Estimated by a model fitted to DFT

Q: What does ML-estimated r²SCAN+rVV10 give for C2/m Ni3Sn4(100) on I4/mmm Mn2Au(103)?
A: The work of separation is 2.57 J/m².

Task: estimate the ML-estimated r²SCAN+rVV10 result for P42/mnm TiO2(100) on R-3c AlF3(10-11).
Answer: work of separation 1.2 J/m²